Estimates, from a fitted model

# ML-estimated highest zone-centre phonon frequency [cm⁻¹]; ML-estimated bulk modulus [GPa]; ML-estimated melting point [K]; ML-estimated enthalpy of formation from the elements [eV atom⁻¹]; ML-estimated mean atomic volume [Å³]
K$_2$NaMn(CN)$_6$ = 2091 22.4 639 -0.20 17.97
TlFeOF4 = 741 56 963 -2.02 13.53
Mg$_2$Al = 308 48.4 857 -0.05 20.7
TaY$_2$C$_{16}$Br$_4$ = 2047 28.8 1236 -0.17 19.08
LaCr0.93Mg0.07O3 = 719 184 2671 -3.20 11.72
O$_7$P$_2$S = 1385 22.9 531 -1.91 13.21
Nd$_2$FeCoSe$_5$ = 247 67 1430 -1.32 21.7
LiBiH8O7 = 2809 30.6 560 -1.12 9.08
Sn$_2$SeO$_3$ = 615 87 1455 -1.53 16.05
CuHf(GeO$_3$)$_3$ = 959 98 1733 -2.18 13.10
Si$_{0.965}$Al$_{0.0385}$Fe$_{0.0025}$O$_2$H$_{0.017}$ = 1258 65 1473 -3.09 13.12
YHO2 = 2318 103 1644 -2.92 11.12
Ag$_3$InS$_3$ = 322 45.1 992 -0.36 21.2
Zn$_2$ZrPbN$_4$ = 713 132 1554 -0.42 13.87
WMg$_2$ = 331 82 1401 0.16 19.08
CuS$_6$Sr$_2$W = 456 51 1316 -1.29 22.1
LaYTi$_2$Zn$_2$O$_9$ = 764 152 1746 -3.14 11.85
Br$_2$O$_5$ (#14) = 906 17.1 373 0.03 16.04
CsNa$_2$AlF$_6$ = 650 40.6 1101 -3.46 14.60
KLuTe$_2$ = 151 31.1 1586 -1.53 34.1
K3InP2O8 = 1107 52 1466 -2.51 14.06
ErAlO$_3$ = 729 211 2190 -3.77 10.07
Ag$_2$MgSnTe$_4$ = 250 36.1 971 -0.36 32.4
Br6Ge3H8Hg2N6 = 2337 20.3 568 -0.42 17.72